Rough figures, taken from calculations and perturbed at random.

The value we adopt for the approximate r²SCAN segregation energy E<sub>seg</sub> from the In<sub>0.5</sub>Al<sub>0.5</sub>P interior of Mg in place of Al, Ga or In at the interface of In0.5Al0.5P on In0.5Ga0.5P(001) (1.55×10¹⁴ per cm²) is about -0.1 eV.
For the segregation energy E<sub>seg</sub> from the GaAs interior for Sn substituting for Ga or In at the In<sub>0.5</sub>Ga<sub>0.5</sub>P/GaAs(001) interface (areal density 1.56 × 10¹⁴ cm⁻²), the approximate r²SCAN value is -0.1 eV.
If you need the segregation energy E<sub>seg</sub> from the GaN interior for Fe substituting for Ga or In at the In<sub>0.25</sub>Ga<sub>0.75</sub>N/GaN(0001) interface (areal density 2.85 × 10¹⁴ cm⁻²) (remark: a nearly equal site gives another shift), approximate r²SCAN gives -0.01 eV.
Approximate HSE puts the dopant segregation energy (interface minus Ge bulk) for B substituting for Ge at the interface between GaAs and the Ge(001) substrate (areal density 1.55 × 10¹⁴ cm⁻²) at about -0.04 eV.
For the Br interstitial at the interface between Si<sub>0.75</sub>Ge<sub>0.25</sub> and the Si(001) substrate (areal density 1.69 × 10¹⁴ cm⁻²) (remark: the alloy is an ordered stand-in), the segregation energy E<sub>seg</sub> from the Si<sub>0.75</sub>Ge<sub>0.25</sub> interior expected from approximate HSE is 0.02 eV.
In this work, the segregation energy E<sub>seg</sub> from the InP interior for Bi substituting for As or P at the In<sub>0.5</sub>Ga<sub>0.5</sub>As/InP(001) interface (areal density 1.43 × 10¹⁴ cm⁻²) at the approximate r²SCAN level is about -0.05 eV.
Approximate HSE segregation energy E<sub>seg</sub> from the Si<sub>0.5</sub>Ge<sub>0.5</sub> interior for the F interstitial at the interface between Si<sub>0.5</sub>Ge<sub>0.5</sub> and the Si(001) substrate (areal density 1.69 × 10¹⁴ cm⁻²) (remark: the alloy is an ordered stand-in): -0.07 eV.
The value we adopt for the approximate r²SCAN segregation energy E<sub>seg</sub> from the Si<sub>0.75</sub>Ge<sub>0.25</sub> interior of the Si<sub>0.75</sub>Ge<sub>0.25</sub>/Si(001) heterojunction with In on an interfacial Ge or Si site (areal density 0.84 × 10¹⁴ cm⁻²) (remark: the alloy is an ordered stand-in) is 0.1 eV.
Approximate r²SCAN predicts the dopant segregation energy (interface minus Si bulk) for the Si-on-Si<sub>0.75</sub>Ge<sub>0.25</sub>(001) heterojunction with Al incorporated on an interfacial Ge or Si lattice site (areal density 0.83 × 10¹⁴ cm⁻²) (remark: the alloy is an ordered stand-in) to be -0.11 eV.
Modelling the Si/Si<sub>0.75</sub>Ge<sub>0.25</sub>(001) heterojunction with O incorporated interstitially at the interface (areal density 1.66 × 10¹⁴ cm⁻²) (remark: the alloy is an ordered stand-in; a nearly equal site gives another shift) with approximate HSE, one finds that the segregation energy E<sub>seg</sub> from the Si<sub>0.75</sub>Ge<sub>0.25</sub> interior is 0.0 eV.
For the In<sub>0.5</sub>Ga<sub>0.5</sub>P/GaAs(001) heterojunction with an interfacial H interstitial (areal density 1.56 × 10¹⁴ cm⁻²), the segregation energy E<sub>seg</sub> from the GaAs interior expected from approximate r²SCAN is about -0.28 eV.
The approximate HSE result for the segregation energy E<sub>seg</sub> from the In<sub>0.5</sub>Ga<sub>0.5</sub>As interior of Te_As at the In<sub>0.5</sub>Al<sub>0.5</sub>As/In<sub>0.5</sub>Ga<sub>0.5</sub>As(001) interface (areal density 1.44 × 10¹⁴ cm⁻²) is about 0.1 eV.
The entry for Ge on (001)-oriented Si<sub>0.25</sub>Ge<sub>0.75</sub> with Pb occupying Ge or Si lattice sites at the interface (areal density 1.59 × 10¹⁴ cm⁻²) (remark: the alloy is an ordered stand-in) records the approximate r²SCAN segregation energy E<sub>seg</sub> from the Si<sub>0.25</sub>Ge<sub>0.75</sub> interior as about -0.02 eV.
Approximate r²SCAN puts the segregation energy E<sub>seg</sub> from the GaN interior for C_N at the AlN/GaN(0001) interface (areal density 2.85 × 10¹⁴ cm⁻²) at about -0.05 eV.
